Surrogate-model predictions

crystal; space group; system; theory; result
C; Fd-3m; In on C's site next to interstitial H; ML-estimated HSE06; Eb (positive means attraction) for (In_C–H_i)[0] from In_C[-] + H_i[+] 2.99 eV
MgO; Fm-3m; S on O's site next to interstitial H; ML-estimated HSE06; Eb (positive means attraction) for EF at midgap 0.61 eV
bixbyite In2O3; -; N_O-P_O pair; ML-estimated HSE06; Eb (positive means attraction) for (N_O–P_O)[4+] from N_O[+] + P_O[3+] 3.02 eV
hafnon (HfSiO4); -; Re_Hf-Y_Si pair; ML-estimated HSE06; Eb (positive means attraction) for (Re_Hf–Y_Si)[-] from Re_Hf[0] + Y_Si[-] 0.47 eV
wurtzite ZnO; #186; Ba_Zn-C_O pair; ML-HSE06; Eb (positive means attraction) for neutral defects 0.03 eV
zinc-blende ZnSe; -; C_Se-Sc_Zn pair; estimated HSE06; Eb (positive means attraction) for (C_Se–Sc_Zn)[+] from C_Se[0] + Sc_Zn[+] 0.36 eV
zinc-blende ZnTe; -; Se_Te-Ta_Zn pair; estimated HSE06; Eb (positive means attraction) for (Se_Te–Ta_Zn)[0] from Se_Te[0] + Ta_Zn[0] 0.27 eV
sapphire (Al2O3); -; Sc_Al-K_i pair; surrogate HSE06; Eb (positive means attraction) for EF at the VBM -0.05 eV
4H-SiC; -; defect pair of substitutional Pt on the Si site and substitutional vanadium on the Si site; ML-predicted HSE06; Eb (positive means attraction) for (Pt_Si–vanadium_Si)[2-] from Pt_Si[-] + vanadium_Si[-] 0.06 eV
o-HfO2; #29; K_Hf-O_Hf pair; estimated HSE06; Eb (positive means attraction) for (K_Hf–O_Hf)[-] from K_Hf[-] + O_Hf[0] 2.14 eV
alpha-Ge; -; Bi_Ge-Cr_i pair; ML-predicted HSE06; Eb (positive means attraction) for (Bi_Ge–Cr_i)[+] from Bi_Ge[+] + Cr_i[0] 0.21 eV
cubic BAs; F-43m; Ta on B's site next to interstitial Ni; ML-HSE06; Eb (positive means attraction) for EF at the CBM 0.33 eV